Values estimated by a neural network for possibly hypothetical materials (not calculations)

Task: estimate the ML-HSE06 hybrid DFT result for the (110) surface of CuPN2 (I-42d) (from the bulk band edges).
Answer: ionization potential 6.2 eV

Q: What does ML-HSE06 hybrid DFT give for a (011)-oriented Sn$_4$(C$_2$O$_4$)(RuO$_4$)$_2$ surface (P2$_1$/c) (from the bulk band edges)?
A: The ionization potential is 5.8 eV.

Q: What does ML-HSE06 hybrid DFT give for the (10-1) surface of K2Hg3Si2S8 (C2) (from the bulk band edges)?
A: The ionization potential is 6.1 eV.

Q: What does ML-r2SCAN+rVV10 give for Na₂MgSiTe₄ (110) (I4̄2m) (from the bulk band edges)?
A: The ionization potential is 4.1 eV.

Task: estimate the ML-HSE06 hybrid DFT result for a (010)-oriented BiAlO$_3$ surface (P-1) (from the bulk band edges).
Answer: ionization potential 5.9 eV

Task: estimate the ML-r2SCAN+rVV10 result for a (001)-oriented AgBa$_2$AlSe$_4$ surface (I-42m) (from the bulk band edges).
Answer: ionization potential 5.4 eV

Task: estimate the ML-r2SCAN meta-GGA result for a (100)-oriented LiAgF$_4$ surface (C2/m) (from the bulk band edges).
Answer: ionization potential 9.3 eV

Q: What does ML-HSE06 hybrid DFT give for a (11-2)-oriented Ba$_5$Ge$_2$N$_6$ surface (C2/m) (from the bulk band edges)?
A: The ionization potential is 2.5 eV.